Machine-learning estimates, not calculations

Crystal; Symmetry; System; Method; Remark; Result
3C-SiC; -; complex of a germanium atom occupying a silicon site and interstitial cobalt; ML-HSE06; -; fixed-charge binding energy (q = +2) -0.11 eV
HfZrO4; Pc; Y_Zr-K_i pair, an ordered alloy; ML-estimated HSE06; shallow levels aren't counted; ε(0/-2) above the valence band maximum 5.41 eV
Si; -; Si-site Ni with an adjacent Si vacancy in the 0 charge state, diamond-cubic; ML-estimated HSE06; -; long-range migration barrier 1.33 eV
SiGe, ordered as zinc blende (the real alloy is random); -; Pd_Si-Pt_Ge complex; ML-HSE06; shallow levels aren't counted; ε(+1/0) − E_V 0.04 eV